# ML estimates

When a-HfO2 with a Ti3Pb metal gate is calculated with ML-r2SCAN (remark: a learned potential made the glass), the work of separation W_sep without relaxation is 2.26 J/m^2.

We ran ML-r2SCAN on a-Al2O3 with a largely disordered Al3Ni metal gate, with 4.5 interfacial O atoms per nm² (remark: a learned potential made the glass) and found that its work of separation W_sep without relaxation is 2.63 J/m^2.

We ran ML-r2SCAN on a-ZrO2 with a largely disordered Sc3Ni metal gate, with 7 interfacial O atoms per nm² (remark: a learned potential made the glass) and found that its work of separation W_sep without relaxation is 4.20 J/m^2.

We ran ML-r2SCAN on a-SiO2 with a crystalline copper metal gate (remark: a learned potential made the glass) and found that its work of separation W_sep without relaxation is 0.25 J/m^2.

We ran ML-r2SCAN on a-Al2O3 with an AgNi metal gate (remark: a learned potential made the glass) and found that its work of separation W_sep without relaxation is 0.62 J/m^2.

When a-ZrO2 with a largely disordered Ti3Tl metal gate, with 2 interfacial O atoms per nm² is calculated with ML-r2SCAN (remark: a learned potential made the glass), the work of separation W_sep without relaxation is 3.86 J/m^2.

When a-ZrO2 with an Y3Ga metal gate is calculated with ML-r2SCAN (remark: a learned potential made the glass), the work of separation W_sep without relaxation is 4.41 J/m^2.

When a-Al2O3 with a Pt3Fe metal gate is calculated with ML-r2SCAN (remark: a learned potential made the glass), the work of separation W_sep without relaxation is 1.38 J/m^2.

We ran ML-r2SCAN on a-HfSiO4 with a Ta3Ir metal gate (remark: a learned potential made the glass) and found that its work of separation W_sep without relaxation is 2.25 J/m^2.

We ran ML-r2SCAN on crystalline MoTiN2 on amorphous HfSiO4 (remark: a learned potential made the glass) and found that its work of separation W_sep without relaxation is 1.12 J/m^2.

When a-HfO2 with a crystalline Zr3AlC4 metal gate, with 2 interfacial O atoms per nm² is calculated with ML-r2SCAN (remark: a learned potential made the glass), the work of separation W_sep without relaxation is 3.58 J/m^2.

When a-HfO2 with an Au3Sn metal gate is calculated with ML-r2SCAN (remark: a learned potential made the glass), the work of separation W_sep without relaxation is 0.60 J/m^2.

We ran ML-r2SCAN on a-HfSiO4 with an Y3Rh metal gate (remark: a learned potential made the glass) and found that its work of separation W_sep without relaxation is 2.81 J/m^2.

We ran ML-r2SCAN on a-SiO2 with a HfY metal gate (remark: a learned potential made the glass) and found that its work of separation W_sep without relaxation is 3.14 J/m^2.

When largely disordered ReTl on amorphous SiO2 is calculated with ML-r2SCAN (remark: a learned potential made the glass), the work of separation W_sep without relaxation is 0.27 J/m^2.

When Hf3Sc on amorphous HfO2 is calculated with ML-r2SCAN (remark: a learned potential made the glass), the work of separation W_sep without relaxation is 3.93 J/m^2.

We ran ML-r2SCAN on Nb3Ni on amorphous ZrO2 (remark: a learned potential made the glass) and found that its work of separation W_sep without relaxation is 3.26 J/m^2.

When a-Al2O3 with a Bi3Si metal gate is calculated with ML-r2SCAN (remark: a learned potential made the glass), the work of separation W_sep without relaxation is 0.28 J/m^2.

When largely disordered Sr on amorphous Al2O3 is calculated with ML-r2SCAN (remark: a learned potential made the glass), the work of separation W_sep without relaxation is 2.88 J/m^2.

When a-Al2O3 with a Mg3Cu metal gate is calculated with ML-r2SCAN (remark: a learned potential made the glass), the work of separation W_sep without relaxation is 1.60 J/m^2.

When a-HfO2 with a Ba3Ni metal gate, with 2 interfacial O atoms per nm² is calculated with ML-r2SCAN (remark: a learned potential made the glass), the work of separation W_sep without relaxation is 2.53 J/m^2.

We ran ML-r2SCAN on a-HfO2 with a crystalline TiZr metal gate, with 7 interfacial O atoms per nm² (remark: a learned potential made the glass) and found that its work of separation W_sep without relaxation is 3.33 J/m^2.

When a-ZrO2 with a Nb3V metal gate is calculated with ML-r2SCAN (remark: a learned potential made the glass), the work of separation W_sep without relaxation is 3.53 J/m^2.

We ran ML-r2SCAN on BeZr on amorphous ZrO2 (remark: a learned potential made the glass) and found that its work of separation W_sep without relaxation is 4.09 J/m^2.